{"formula": "BaMnO2Cl", "sg": "Cmcm", "xc": "ML-r2SCAN+U", "effective mass of electrons [m₀]": 2.39}
{"formula": "F9HgNi2Rb3", "sg": "P-3m1", "xc": "ML-r2SCAN+U", "effective mass of electrons [m₀]": 0.65}
{"formula": "F8MoNaRe2", "sg": "P-1", "xc": "ML-r2SCAN+U", "effective mass of electrons [m₀]": 9.4}
{"formula": "Mg2ScGaS5", "sg": "P213", "xc": "ML-r²SCAN", "effective mass of electrons [m₀]": 0.93}
{"formula": "Ga8O28PbSi7", "sg": "P1", "xc": "ML-r²SCAN", "effective mass of electrons [m₀]": 0.64}
{"formula": "Cu7Na7Nb16RuS34", "sg": "P-3m1", "xc": "ML-r²SCAN", "effective mass of electrons [m₀]": 1.22}
{"formula": "CsWF7", "sg": "Pa-3", "xc": "ML-r²SCAN", "effective mass of electrons [m₀]": 30}
{"formula": "NaK5F8", "sg": "C2", "xc": "ML-r²SCAN", "effective mass of electrons [m₀]": 12.6}